## Cu8Al7SnTe16 in I-4
ML-HSEsol results
estimated band gap: 0.06 eV

## amorphous La70Ti30 oxide
ML-r2SCAN results
remark: a learned potential made the glass
static k value: 24.5

## WMo3Te2Se6 in P3m1, at 300 K
ML-r2SCAN+rVV10 results
κL (isotopically pure): 30.0 W/mK

## C10H18MgN12O6 in P-1, (-111) surface plane, from the bulk band edges
ML-HSE06 results
VBM depth below vacuum: 7.23 eV

## SrLa8Zr7Sc16 in P1, (31-2) surface plane
ML-r2SCAN results
surface energy per unit area: 1.05 J m⁻²

## GaLuO3 in P-3c1
ML-r2SCAN results
electronic contribution to the dielectric constant: 4.11

## crystalline RuTc on amorphous ZrO2
ML-r2SCAN results
remark: a learned potential made the glass; this method failed a lab check
WF_eff: 4.35 eV

## amorphous cobalt-molybdenum-yttrium (37 at.% Co, 35 at.% Mo and 28 at.% Y, 2.553 g/cc)
ML-r2SCAN+rVV10 results
remark: a learned potential made the glass
modulus of elasticity in tension: 103 GPa

## Zn2SiO4 in Pmn2_1
ML-r2SCAN results
remark: without LO-TO splitting
highest-frequency Γ mode without LO–TO splitting: 973 1/cm

## Mg3B19N16 in P-3m1
ML-r2SCAN, quasi-harmonic to first order results
r2SCAN-calculated average linear thermal expansivity at room temperature: 5.2 ×10⁻⁶ K⁻¹

## KMn(SCN)3·3H2O in P-3
ML-r2SCAN+rVV10 results
remark: without LO-TO splitting
highest-frequency Γ mode without LO–TO splitting: 3698 1/cm

## β-Al0.75In0.25GaO3/β-(Al0.25Ga0.75)2O3, pseudomorphic on β-Ga2O3(010)
an ML model of a dielectric-dependent hybrid with spin–orbit coupling results
remark: this method failed a lab check
barrier height for electrons going from β-Al0.75In0.25GaO3 to β-Al0.5Ga1.5O3: -0.04 eV

## Mo2C(101)/Te(10-10) interface
ML-r2SCAN+rVV10 with HSE06 band edges results
remark: this method failed a lab check
electron Schottky barrier: 0.31 eV

## C2/m Al2O3(100) on Pa-3 PtP2(100)
ML-r2SCAN+rVV10 with HSE06 band edges results
barrier height for holes going from Al2O3 to PtP2: -1.81 eV

## Y4Ge3 in I-43d
ML-r2SCAN+rVV10 results
shear modulus G: 47.3 GPa

## SrMg3Ge2 in Pmc2_1, point defect V_Mg, in the growth that favours it most
ML-r2SCAN with HSE06 band edges results
remark: further charges may be stable
midgap formation energy: 0.75 eV